| crystal | method | remark | φBp [eV] |
|---|---|---|---|
| MoSi2 on top of AlGaN2(0001) | ML-r²SCAN with HSE06 band edges | this method failed a lab check | 2.32 |